| crystal | space group | functional | Debye temperature from the first moment of the phonon density of states [K] |
|---|---|---|---|
| Ca3ScN3 | #14 | ML-DFT-r2SCAN | 581 |
| zirconium pyroarsenate | #2 | ML-DFT-r2SCAN | 795 |
| CoMn(CO3)2 | #12 | ML-r²SCAN+U | 1068 |
| lead metatantalate | #162 | ML-DFT-r2SCAN | 644 |
| Li4Bi3Si3O12Br | #2 | ML-DFT-r2SCAN | 771 |
| ZnSnSbP | #24 | ML-r²SCAN+rVV10 | 323 |
| SrAgScSe2Te | Cmcm | ML-DFT-r2SCAN | 225 |
| zinc fluorozirconate | #163 | ML-DFT-r2SCAN | 512 |
| Ba3Fe2O6 | I4/mmm | ML-r²SCAN+U | 504 |
| Ca2ScMn12Bi6 | #123 | ML-DFT-r2SCAN | 237 |
| Rb6MgTaBr8Cl3 | #6 | ML-r²SCAN+rVV10 | 204 |
| CsRbCl2 | #15 | ML-r²SCAN+rVV10 | 173 |
| CoCaN4 | C2 | ML-DFT-r2SCAN | 850 |
| double perovskite Nd2NiRuO6 | - | ML-DFT-r2SCAN | 609 |
| Y3AgSiS7 | #173 | ML-DFT-r2SCAN | 420 |
| Zr6Te3MoAs5 | #36 | ML-DFT-r2SCAN | 307 |
| CaZn4Ga2SnAs7 | #121 | ML-r²SCAN+rVV10 | 293 |
| ScBiTeS2 | C2/c | ML-r²SCAN+rVV10 | 306 |
| YPd3Sn2 | #194 | ML-DFT-r2SCAN | 223 |
| AcAlCd2Pt2S6O4 | P-1 | ML-DFT-r2SCAN | 518 |
| SrAuGa3 | I4mm | ML-DFT-r2SCAN | 231 |
| Sr(NH3)2(BH4)2 | #60 | ML-r²SCAN+rVV10 | 2153 |
| TiMnAs2O7 | P-1 | ML-r²SCAN+U | 727 |
| Ba4TiGe3O12 | #111 | ML-DFT-r2SCAN | 630 |
| FeSeF7 | R3m | ML-r²SCAN+U | 548 |
| BaNi2As2 | #44 | ML-DFT-r2SCAN | 275 |
| Ba3As3Rh3Se4 | #131 | ML-r²SCAN+rVV10 | 261 |
| KIn3Cr2O8(OH)6 | R-3m | ML-DFT-r2SCAN | 1281 |
| ErAl3(LaO3)4 | #31 | ML-DFT-r2SCAN | 669 |
| MoP2F5 | #71 | ML-r²SCAN+U+rVV10 | 565 |
| La3LiSiS7 | #173 | ML-DFT-r2SCAN | 424 |
| Rb5In5Se6S4 | Fddd | ML-r²SCAN+rVV10 | 251 |